Machine-learning estimates, not calculations

| formula | symmetry | system | theory | remark | result |
|---|---|---|---|---|---|
| aluminum nitride (AlN) | - | defect pair of K substituting for Al and an Al vacancy (K_{Al}–V_{Al}) | surrogate HSE | shallow levels aren't counted | (+1/0) defect level below the bottom of the conduction band 4.33 eV |
| hafnium dioxide (HfO₂) | #29 | defect pair of Ag substituting for Hf and the N interstitial (Ag_{Hf}–Nᵢ) | ML-estimated HSE | shallow levels aren't counted | (−2/−4) defect level below the bottom of the conduction band 2.75 eV |
| 3C-SiC | F-43m | Al on Si's site next to As on C's site | ML-estimated HSE | shallow levels aren't counted | (+1/0) defect level below the bottom of the conduction band 2.17 eV |
| α-quartz germanium oxide | - | defect pair of Mo substituting for Ge and Y substituting for Ge (Mo_{Ge}–Y_{Ge}) | ML-HSE | shallow levels aren't counted | (+2/+1) defect level below the bottom of the conduction band 4.79 eV |
| corundum (aluminium oxide) | - | defect pair of Nb substituting for Al and an O interstitial (Nb_{Al}–Oᵢ) | ML-HSE | shallow levels aren't counted | (−1/−2) defect level below the bottom of the conduction band 1.95 eV |
| CaF2 | Fm-3m | Al on Ca's site next to La on Ca's site | estimated HSE | shallow levels aren't counted | (+2/0) defect level below the bottom of the conduction band 1.37 eV |
| bixbyite indium sesquioxide | #206 | defect pair of an In vacancy and an In vacancy (V_{In}–V_{In}) | surrogate HSE | shallow levels aren't counted | (+2/+1) defect level below the bottom of the conduction band 2.01 eV |
| rhombohedral lanthanum aluminum oxide | - | defect pair of N substituting for O and the K interstitial (N_{O}–Kᵢ) | ML-predicted HSE | shallow levels aren't counted | (+5/+4) defect level below the bottom of the conduction band 4.9 eV |
| monoclinic ZrO2 | P21/c | As on Zr's site next to Ge on Zr's site | ML-predicted HSE | shallow levels aren't counted | (−1/−3) defect level below the bottom of the conduction band 1.35 eV |
| hexagonal lanthanum(III) oxide | - | defect pair of N substituting for O and the Ni interstitial (N_{O}–Niᵢ) | ML-predicted HSE | shallow levels aren't counted | (0/−1) defect level below the bottom of the conduction band 2.19 eV |